Approximate values from a learned model for possibly hypothetical materials

Compound & Symmetry & Case & Theory & Remark & Result \\
\hline
YIr/ZnS(110) contact & - & - & ML-r²SCAN & - & interfacial energy σ -0.77 J/m² \\
amorphous Sc0.8Ta0.2O1.7 on a GaSb substrate & - & - & ML-r2SCAN with hybrid band edges & a learned potential made the glass; this method failed a lab check & conduction band discontinuity (insulator relative to the semiconductor) 2.06 eV \\
Sc3TbTa4C8(01-12) slab & R-3m, #166 & - & ML-r²SCAN & - & chlorine adsorption energy calculated with the r²SCAN functional -1.37 eV \\
CoCu2Al7 & P4/mnc & (101) surface & ML-r²SCAN & - & work function 4.27 eV \\
AlAs0.9375P0.0625/Si0.9375Sn0.0625 on Ge(110) & - & - & ML-HSE06 with spin–orbit coupling & this method failed a lab check & valence band offset of the first layer with respect to the second layer -0.65 eV \\
Ag7Cu4Ga & P-3m1, #164 & - & ML-r²SCAN & - & unscreened plasma frequency 7.71 eV \\
amorphous Fe–Ta–Cu (66 at.% Fe, 24 at.% Ta and 10 at.% Cu) & - & - & ML-r²SCAN & a learned potential made the glass & formation energy 0.16 eV/atom \\
1L ZrNCl contacted by IrTe2 & - & - & ML-r2SCAN+rVV10 & - & unrelaxed separation energy per unit area 0.22 J/m² \\
Fr2RuCl6 & Fm-3m, #225 & H_i & ML-r2SCAN+rVV10 with HSE06 band edges & further charges may be stable & ε(+/0) − Ev 1.16 eV \\
K6ScSbF14 & Amm2, #38 & - & ML-HSE06 & - & ε∞ 1.90 \\
AgBeGaSe3 & C222_1, #20 & - & ML-DD-r2SCANH with spin-orbit coupling & - & estimated band gap 2.54 eV \\
Sb(0001) bonded to BeAl2O4(100) & - & - & ML-r2SCAN+rVV10 & this method failed a lab check & ideal work of separation 0.54 J/m² \\